Properties predicted by machine learning for known or invented materials (not calculations):

formula & space group & case & method & formation energy of a close antisite pair [eV] \\
\hline
CrGa$_{12}$ & No. 204 & Ga–Cr exchange defect, charge: 0 & ML-r2SCAN & 1.66 \\
Ga$_{2}$MgO$_{4}$ & No. 8 & Ga–Mg exchange defect, charge: 0 & ML-r2SCAN & 0.03 \\